{"compound": "Zn-Al-O-N glass (cation ratio Zn:Al = 78:22, N/(N+O) = 0.14)", "method": "ML-r²SCAN+rVV10", "remark": "a learned potential made the glass", "ρ [g/cm3]": 4.85}